Values estimated by a neural network for materials that may not exist (not simulated directly)

[ML-r2SCAN+rVV10 with HSE06 band edges] monolayer PtS2 on Ag(111) (remark: this method failed a lab check): electron barrier = 0.81 eV
[ML-r2SCAN+rVV10 with HSE06 band edges] ML MoSSe (Se side down) on a TaC(100) electrode (remark: this method failed a lab check): electron barrier = 0.38 eV
[ML-r2SCAN+rVV10 with HSE06 band edges] ML HfSe2 on a Pt(100) electrode (remark: this method failed a lab check): electron barrier = 0.49 eV
[ML-r2SCAN+rVV10 with HSE06 band edges] ML MoSSe (S side down) on a Ti(0001) electrode (remark: this method failed a lab check): electron barrier = 0.80 eV
[ML-r2SCAN+rVV10 with HSE06 band edges] ML MoSe2 on a RuAl(110) electrode (remark: this method failed a lab check): electron barrier = 0.82 eV
[ML-r2SCAN+rVV10 with HSE06 band edges] ML Bi2Te3 on a Zn(0001) electrode (remark: this method failed a lab check): electron barrier = -0.67 eV
[ML-r2SCAN+rVV10 with HSE06 band edges] ML Sb2Te3 on a Fe(110) electrode (remark: this method failed a lab check): electron barrier = -0.25 eV
[ML-r2SCAN+rVV10 with HSE06 band edges] ML ZrS3 on an Al(110) electrode (remark: this method failed a lab check): electron barrier = 0.09 eV
[ML-r2SCAN+rVV10 with HSE06 band edges] ML Bi2Se3 on a Mg(0001) electrode (remark: this method failed a lab check): electron barrier = -0.87 eV
[ML-r2SCAN+rVV10 with HSE06 band edges] ML BiOBr on a PdBi2 electrode (remark: this method failed a lab check): electron barrier = -0.44 eV
[ML-r2SCAN+rVV10 with HSE06 band edges] monolayer antimonene on Cu(111) (remark: this method failed a lab check): electron barrier = 0.69 eV
[ML-r2SCAN+rVV10 with HSE06 band edges] ML BiOBr on an Al(110) electrode (remark: this method failed a lab check): electron barrier = -0.51 eV
[ML-r2SCAN+rVV10 with HSE06 band edges] ML Bi2Se3 on a Bi(01-12) electrode (remark: this method failed a lab check): electron barrier = -0.75 eV
[ML-r2SCAN+rVV10 with HSE06 band edges] ML antimonene on a Ga(010) electrode (remark: this method failed a lab check): electron barrier = 0.78 eV
[ML-r2SCAN+rVV10 with HSE06 band edges] ML PdSe2 on a Ta2Se electrode (remark: this method failed a lab check): electron barrier = 0.60 eV
[ML-r2SCAN+rVV10 with HSE06 band edges] ML MoSSe (Se side down) on a NbSe2 electrode (remark: this method failed a lab check): electron barrier = 1.73 eV